Rough figures, taken from calculations and perturbed at random.

The predicted VBO (Ba2ZnBi2 − InSe) for a film of orthorhombic Ba2ZnBi2(011) on InSe(0001) [P-6m2], using approximate r2SCAN+rVV10 with HSE06 band edges, is 1.63 eV.
Question: For a film of rhombohedral MnTiO3(0001) on hexagonal BaAgP(0001), what is the VBO (MnTiO3 − BaAgP) in approximate r2SCAN+rVV10 with HSE06 band edges? Answer: about -2.54 eV.
The VBO (InGaAs2 − BaGeO3) obtained with approximate r2SCAN+rVV10 with HSE06 band edges for a film of tetragonal InGaAs2(001) [zincblende (100)] on orthorhombic BaGeO3(001) is 3.66 eV.
The approximate r2SCAN+rVV10 with HSE06 band edges number for the VBO (PtS2 − Ge) of a film of trigonal PtS2(0001) on cubic Ge(111) is -0.6 eV.
Here the VBO (Zr2N2S − As2Te3) for P63/mmc Zr2N2S(0001) on C2/m As2Te3(001) is given by approximate r2SCAN+rVV10 with HSE06 band edges as about -0.43 eV.
For a film of cubic SrO(100) on orthorhombic Sb2Se3(100), the VBO (SrO − Sb2Se3) at the approximate r2SCAN+rVV10 with HSE06 band edges level of theory is about -1.6 eV.
Method: approximate r2SCAN+rVV10 with HSE06 band edges; property: VBO (MoO3 − GaN); structure: Pnma MoO3(100) on F-43m GaN(110); value: -2.2 eV.
